Estimated by a model fitted to DFT

| crystal | space group | system | theory | result |
|---|---|---|---|---|
| Si | - | Ru_int carrying total charge +1, diamond-cubic | estimated r2SCAN | migration barrier 0.85 eV |
| zinc-blende ZnSe | - | La on the Zn site paired with a Zn vacancy with charge -1 | ML-HSE06 | migration barrier 1.89 eV |
| GaP | - | F_P–V_P complex in the +3 charge state, zinc-blende | surrogate r2SCAN | migration barrier 2.41 eV |
| Cu2O | - | interstitial Te atom [0], cuprite | estimated HSE06 | migration barrier 0.43 eV |
| ZrO2 | P21/c | Al migration by the interstitial mechanism, monoclinic, charge +1 | ML-HSE06 | diffusion barrier 2.53 eV |
| diamond | - | Cd_C–V_C pair in charge state 0 | ML-r2SCAN | rate-limiting migration barrier 9.79 eV |
| SnO2 | P42/mnm | Br migration by the interstitial mechanism, rutile, charge +1 | estimated r2SCAN | migration barrier 0.48 eV |
| GaAs | - | Fe(i)(0), zinc-blende | ML-predicted HSE06 | kinetic barrier to long-range diffusion 0.53 eV |